CaSr2Li2Na2Ge2N6 [P1]
functional: ML-r²SCAN
ΔE_f: -0.7 eV per atom

V2GeN [P63/mmc], (10-11)-oriented surface
functional: ML-GGA-PBEsol
work function Φ: 4.1 eV

GePo3O8 [Ia-3]
functional: ML-HSEsol
remark: without LO-TO splitting
top zone-centre optical mode: 775 1/cm

Sc6Ge2BiSe3 [P21/c]
functional: ML-r²SCAN
estimated band gap: 0.0 eV

TiMg2HfGd4O12 [R3m]
functional: ML-r²SCAN
estimated band gap: 3.7 eV

junction between Ge and MgTe0.125S0.875, coherently strained to (001)-oriented In0.6875Ga0.3125P
functional: ML-HSE06 with spin–orbit coupling
remark: this method failed a lab check
conduction band lineup (MgS0.875Te0.125 measured from Ge): 0.6 eV

CoRh2Pt9 [Pm-3m], (100) surface
functional: ML-r²SCAN
work function Φ: 5.3 eV

Si0.58Sc0.27Ta0.15O1.94 glass
functional: an ML model of a learned potential
density (d): 3.4 g/cm³